ML-r2SCAN+rVV10 with HSE06 band edges predicts that ZrN(100) on top of OsAl2(001) (remark: this method failed a lab check) has an Ec − EF at the interface of 0.35 eV.
ML-HSE06 gives HgGaAlTeSe3 in Cm an optical permittivity ε_opt of 7.18.
ML-r2SCAN gives Be-doped Rh at 850 K a free energy of grain boundary segregation of -0.58 eV.
ML-r2SCAN+rVV10 with HSE06 band edges predicts that Mg replacing Tb (Mg_Tb) in ScTb3S6 in Ia-3, #206 (remark: further charges may be stable; 4f levels left out) has an acceptor ionization energy (0/-1) of 0.46 eV.